Estimates for ideal, clean interfaces

According to ML-estimated r2SCAN+rVV10, a ZrRh₃(110)/monoclinic molybdenum dioxide (100) stack has a work of separation of 2.3 J/m². At the ML-estimated r2SCAN+rVV10 level, a titanium disilicide (010) [Fddd]/RbHoSe₂(101̄4) stack (remark: this method failed a lab check: work of separation) shows a work of separation of 0.74 J/m². At the ML-estimated r2SCAN+rVV10 level, a scandium arsenide (100)/PrPt₂(100) stack shows a work of separation of 2.16 J/m². According to ML-estimated r2SCAN+rVV10, Fd-3m ZrMo2(110) on P-43m Cu3TaSe4(110) (remark: this method failed a lab check: work of separation) has a work of separation of 2.82 J/m². At the ML-estimated r2SCAN+rVV10 level, an α-W(110)/lanthanum gallate (001) stack (remark: this method failed a lab check: work of separation) shows a work of separation of 2.39 J/m². At the ML-estimated r2SCAN+rVV10 level, a niobium phosphide (001)/gallium phosphide (110) stack (remark: this method failed a lab check: work of separation) shows a work of separation of 2.72 J/m². According to ML-estimated r2SCAN+rVV10, a platinum(001) coating on N-terminated molybdenum mononitride (112̄0) (δ-MoN type) (remark: this method has passed no lab check, and failed one on pairs that react) has a work of separation of 2.39 J/m². At the ML-estimated r2SCAN+rVV10 level, an ilmenite-type calcium stannate (101̄4)/bismuth indate (100) stack shows a work of separation of 1.88 J/m². At the ML-estimated r2SCAN+rVV10 level, a vanadium dihydride (110)/hexagonal carbon(0001) stack shows a work of separation of 0.68 J/m². According to ML-estimated r2SCAN+rVV10, a chromium monoboride (111)/niobium gallium carbide (0001) stack has a work of separation of 5.21 J/m². At the ML-estimated r2SCAN+rVV10 level, a Pd₁₆S₇(110)/dinickel silicide (001) stack shows a work of separation of 3.47 J/m². According to ML-estimated r2SCAN+rVV10, a palladium(111)/iron(110) stack has a work of separation of 4.44 J/m². According to ML-estimated r2SCAN+rVV10, a tantalum arsenide (001)/Co₂AlSi₂(0001) stack has a work of separation of 4.75 J/m². At the ML-estimated r2SCAN+rVV10 level, Fm-3m Ag(100) on Pnma Sb2Se3(101) (remark: this method failed a lab check: work of separation) shows a work of separation of 0.8 J/m². At the ML-estimated r2SCAN+rVV10 level, a cadmium(0001) coating on lanthanum gallate (010) (orthorhombic perovskite type) (remark: this method failed a lab check: a work of adhesion's change between two substrates) shows a work of separation of 1.26 J/m². According to ML-estimated r2SCAN+rVV10, Pmmn Cu3Sn(100) on P63/mmc Nb2AlC(0001) has a work of separation of 3.82 J/m². According to ML-estimated r2SCAN+rVV10, a zirconium diselenide (0001)/hexagonal molybdenum disulfide (0001) stack has a work of separation of 0.3 J/m². At the ML-estimated r2SCAN+rVV10 level, a V₃B₄(001)/zirconium trialuminide (101) stack shows a work of separation of 4.01 J/m². According to ML-estimated r2SCAN+rVV10, Fm-3m Ni(110) on F-43m AlAs(110) (remark: this method failed a lab check: work of separation) has a work of separation of 2.61 J/m². According to ML-estimated r2SCAN+rVV10, a ZrPtGe(001)/AuZn(111) stack has a work of separation of 2.62 J/m². According to ML-estimated r2SCAN+rVV10, P4/nmm AgLaOS(001) on P63mc BeO(11-20) has a work of separation of 0.62 J/m². At the ML-estimated r2SCAN+rVV10 level, Fm-3m Ag(100) on Cmcm ZrSi2(010) shows a work of separation of 2.35 J/m². According to ML-estimated r2SCAN+rVV10, a Ru₂Si(010)/tetragonal germanium dioxide (110) stack (remark: this method failed a lab check: work of separation) has a work of separation of 1.43 J/m². According to ML-estimated r2SCAN+rVV10, P63/mmc Nb2GaC(0001) on R-3m CaCN2(01-12) (remark: this method failed a lab check: work of separation) has a work of separation of 1.37 J/m². At the ML-estimated r2SCAN+rVV10 level, an iridium(100)/xenon(111) stack (remark: this method failed a lab check: work of separation) shows a work of separation of 0.34 J/m². At the ML-estimated r2SCAN+rVV10 level, a Pt₃Si(101̄)/silver aluminum telluride (101) stack (remark: this method failed a lab check: work of separation) shows a work of separation of 1.39 J/m². According to ML-estimated r2SCAN+rVV10, a tungsten monoboride (001)/trinickel boride (010) stack has a work of separation of 5.51 J/m². At the ML-estimated r2SCAN+rVV10 level, Fd-3m LaNi2(110) on I4/mmm Ba2ZrS4(001) (remark: this method failed a lab check: work of separation) shows a work of separation of 1.21 J/m². At the ML-estimated r2SCAN+rVV10 level, a Hf₃AlN(021)/barium iodide (001) stack (remark: this method failed a lab check: work of separation) shows a work of separation of 0.74 J/m². At the ML-estimated r2SCAN+rVV10 level, a Ti₂InN(0001)/palladium monosilicide (101) stack shows a work of separation of 4.08 J/m². According to ML-estimated r2SCAN+rVV10, an antimony(0001)/CaPtO₃(010) stack (remark: this method failed a lab check: work of separation) has a work of separation of 0.78 J/m². According to ML-estimated r2SCAN+rVV10, Fm-3m InTe(100) on I-42m Cu2HgSiTe4(110) (remark: this method failed a lab check: work of separation) has a work of separation of 0.45 J/m².